| compound | space group | method | n (E ∥ c, λ = 589 nm) |
|---|---|---|---|
| NaBaAlWO₆ | P1, #1 | ML-r2SCAN shifted to the HSE06 gap | 2.1 |
| γ-Ba₄Ta₂O₉ | P6₃/m, #176 | ML-r2SCAN shifted to the HSE06 gap | 1.9 |
| Na2HgRhF8 | Cmmm | ML-r2SCAN shifted to the HSE06 gap | 1.7 |
| K3Np2PuTe6 | C2/m | ML-r2SCAN shifted to the HSE06 gap | 2.5 |
| BeGeCl₄ | Cmcm, #63 | ML-r2SCAN+rVV10 shifted to the HSE06 gap | 2.0 |
| ScO₂ | Pmc2₁, #26 | ML-r2SCAN shifted to the HSE06 gap | 2.1 |
| Ca₅Mg₄Bi₂Te₈S₄ | P2₁/m, #11 | ML-r2SCAN+rVV10 shifted to the HSE06 gap | 3.3 |
| Cu₂GaRhO₄ | P-3m1, #164 | ML-r2SCAN+U shifted to the HSE06 gap | 2.5 |
| LaCr₃(BS₃)₄ | R32, #155 | ML-r2SCAN+U shifted to the HSE06 gap | 2.8 |
| MoS₇O₁₈ | R-3, #148 | ML-r2SCAN+rVV10 shifted to the HSE06 gap | 1.8 |
| NaCeSeS | R3m | ML-r2SCAN+rVV10 shifted to the HSE06 gap | 2.1 |
| MnMo₂S₄ | C2/m, #12 | ML-r2SCAN shifted to the HSE06 gap | 4.2 |
| Sr₃CaHf₂ZrO₁₀ | Pc, #7 | ML-r2SCAN shifted to the HSE06 gap | 2.0 |
| RbGa₂TiSbO₈ | P4₂/m, #84 | ML-r2SCAN shifted to the HSE06 gap | 1.9 |
| (SF₆)(F₂) | P2/m, #10 | ML-r2SCAN+rVV10 shifted to the HSE06 gap | 1.4 |
| Sr₂MnSbO₆ | I4/m, #87 | ML-r2SCAN+U shifted to the HSE06 gap | 2.1 |
| Li₂MgGeBr₆ | P2₁/c, #14 | ML-r2SCAN+rVV10 shifted to the HSE06 gap | 2.1 |
| Cs₂ZnSiO₄ | Cmc2₁, #36 | ML-r2SCAN+U shifted to the HSE06 gap | 1.7 |
| BiYO₃ | Pmc2₁, #26 | ML-r2SCAN shifted to the HSE06 gap | 2.2 |
| BaSrHgAs₂ | Cmc2₁, #36 | ML-r2SCAN+rVV10 shifted to the HSE06 gap | 3.8 |
| Ag₂CdSnSeS₃ | Fdd2, #43 | ML-r2SCAN shifted to the HSE06 gap | 2.8 |
| hexagonal K₂GeF₆ | P6₃mc, #186 | ML-r2SCAN shifted to the HSE06 gap | 1.4 |
| GeTaWS₇ | P1, #1 | ML-r2SCAN+rVV10 shifted to the HSE06 gap | 3.0 |
| La₂HfZn₅Te₄S₆ | P-1, #2 | ML-r2SCAN shifted to the HSE06 gap | 3.1 |
| RaFe2Se4 | I4/m | ML-r2SCAN shifted to the HSE06 gap | 3.5 |
| CaSnTeO₆ | P-31c, #163 | ML-r2SCAN shifted to the HSE06 gap | 1.8 |
| CaLaFeO₄ | I4mm, #107 | ML-r2SCAN+U shifted to the HSE06 gap | 2.2 |
| AuGaSe₂ | Cmme, #67 | ML-r2SCAN+rVV10 shifted to the HSE06 gap | 3.1 |
| CoMnClO₆ | I4/m, #87 | ML-r2SCAN shifted to the HSE06 gap | 2.5 |
| Cs₂Rb₃Sr₂CuSb₅ | R-3m, #166 | ML-r2SCAN+rVV10 shifted to the HSE06 gap | 3.1 |
| Sr₄MgZnO₆ | Ibam, #72 | ML-r2SCAN shifted to the HSE06 gap | 1.9 |
| RaZn3O4 | P3m1 | ML-r2SCAN shifted to the HSE06 gap | 2.1 |